Estimates for ideal, clean interfaces

| crystal | functional | remark | separation work [J m-2] |
|---|---|---|---|
| Fm-3m PrH2(111) on Cmcm AgCuS(100) | ML-predicted r²SCAN+rVV10 | this method failed a lab check: work of separation | 1.52 |
| Hf2S(0001) [P63/mmc] on a SnTe(111) [Fm-3m] substrate | ML-predicted r²SCAN+rVV10 | this method failed a lab check: work of separation | 2.78 |